Rough figures, taken from calculations and perturbed at random

| compound | symmetry | system | theory | remark | result |
|---|---|---|---|---|---|
| HfZrO4 | Pc | migration of interstitial Cu, ordered ferroelectric, charge +1 | approximate r2SCAN | - | migration energy (along [1 0 0]) 1.56 eV |
| HfO2 | P21/c | migration of interstitial Ta, monoclinic, charge +2, unpaired electrons: 1 | approximate r2SCAN | - | activation energy for migration (along [1 0 1]) 2.54 eV |
| Si3N4 | P63/m | Be interstitial with charge +2, β-phase | approximate r2SCAN | - | migration enthalpy (along [0 0 1]) 0.45 eV |
| CaF2 | Fm-3m | In interstitial carrying total charge +3, fluorite-type | approximate r2SCAN | r2SCAN's barrier changed by -0.52 eV from the smaller supercell to the larger, so it may not be converged in the cell's size; In r2SCAN a form with the displaced host atom further from the guest, or the host further rearranged, lies up to 0.4 eV below the lowest compact form; The lowest form's or the saddle's largest moves, in the smaller cell and then in HSE06, add up to over 0.8 Å, so HSE06's value is less sure | migration barrier (in all three dimensions) 2.41 eV |